Surrogate-model predictions

{"compound": "Fe(110) [Im-3m]/ThTe(111) [Pm-3m] junction", "method": "ML-predicted r2SCAN+rVV10", "ideal work of separation (W_sep) [J/m2]": 2.72}
{"compound": "Ti(0001) [P63/mmc]/PtS(110) [P42/mmc] junction", "method": "ML-predicted r2SCAN+rVV10", "remark": "this method failed a lab check: work of separation", "ideal work of separation (W_sep) [J/m2]": 4.14}
{"compound": "ScTe(10-10) [P63/mmc]/Hf5Si3(0001) [P63/mcm] junction", "method": "ML-predicted r2SCAN+rVV10", "ideal work of separation (W_sep) [J/m2]": 1.55}
{"compound": "Ga2Se3(010) [Cc]/CaS(100) [Fm-3m] junction", "method": "ML-predicted r2SCAN+rVV10", "ideal work of separation (W_sep) [J/m2]": 0.6}
{"compound": "Cu3Au(111) [Pm-3m]/LaZn(100) [Pm-3m] junction", "method": "ML-predicted r2SCAN+rVV10", "ideal work of separation (W_sep) [J/m2]": 2.53}
{"compound": "PrH2(111) [Fm-3m]/MgSb2O6(100) [P42/mnm] junction", "method": "ML-predicted r2SCAN+rVV10", "remark": "this method failed a lab check: work of separation", "ideal work of separation (W_sep) [J/m2]": 3.11}
{"compound": "ZrRh3(111) [Pm-3m]/In(101) [I4/mmm] junction", "method": "ML-predicted r2SCAN+rVV10", "ideal work of separation (W_sep) [J/m2]": 2.97}
{"compound": "Fm-3m K2S(111) on Fm-3m PbTe(111)", "method": "ML-predicted r2SCAN+rVV10", "ideal work of separation (W_sep) [J/m2]": 0.55}